A machine-learned model estimated all of the following values to approximate the stated functional; they are not calculations or measurements. Some random noise has been added.

For the Li_i defect at the plane of contact between Pd and SiGe(001) (remark: an idealized interface), the ML-r2SCAN segregation energy per dopant atom is -0.7 eV.
Method: ML-r2SCAN; property: segregation energy (best interface site versus semiconductor bulk, negative values favour pile-up); structure: an extra S atom between lattice sites at the interface that Si(001) forms with amorphous Zr0.6Tm0.4O1.54N0.17 (remark: an idealized interface; a learned potential made the glass); value: -1.97 eV.
Evaluating the segregation energy (negative when the best interface site is more stable than a site inside the semiconductor) for the H interstitial located at the Si(110)/IrSi (MnP type) boundary (remark: an idealized interface) with ML-r2SCAN gives -1.2 eV.
The bulk-to-interface segregation energy for Ag at an interstitial site in the interfacial region of amorphous In0.9P0.1O1.6/Si(001) (remark: an idealized interface; a learned potential made the glass), according to ML-r2SCAN, is -1.2 eV.
For the Pd/Si(111) heterointerface hosting Al occupying one Si site (remark: an idealized interface), we find the ML-r2SCAN best-site segregation energy (interface minus semiconductor interior) to be -1.59 eV.
Applied to a single S atom replacing Si where Mn5Ge3 meets SiGe(110) (remark: an idealized interface), ML-r2SCAN gives the bulk-to-interface transfer energy (dopant energy at the best interface site minus that in the semiconductor) as -3.0 eV.
